KTlMgSnO4 (space group No. 4) was studied in ML-HSE, where its estimated electronic band gap equals 3.85 eV.

Within ML-r²SCAN, CaNd2O4 (space group No. 227) (remark: without LO-TO splitting) is found to have an ω_max(Γ) of 528 1/cm.

Li6CaMn3Cd2O12 (space group P1) was studied in ML-r2SCAN+U, where its E_form equals -2.07 eV atom⁻¹.

cubic HfN(100)/tetragonal Bi2O2Se(103) was studied in ML-r2SCAN+rVV10 with HSE06 band edges (remark: this method failed a lab check), where its n-SBH equals -0.70 eV.

Within ML-r²SCAN, Sc2S3 (discandium trisulfide) (space group No. 189) is found to have an E_form of -2.11 eV atom⁻¹.

trigonal GaPO4(10-10)/cubic Rb2S(111) was studied in ML-r2SCAN+rVV10 with HSE06 band edges, where its VBM of GaPO4 relative to Rb2S equals -5.39 eV.

amorphous Sb85Fe15 oxynitride with 70% N was studied in ML-r2SCAN with HSE06's shift (remark: a learned potential made the glass; this method failed a lab check), where its estimated band gap energy by the Tauc method equals 2.11 eV.

CuPd(110) on Mg-ended KMgF3(001) (cubic perovskite structure) was studied in ML-r2SCAN+rVV10 with HSE06 band edges, where its n-SBH equals 4.93 eV.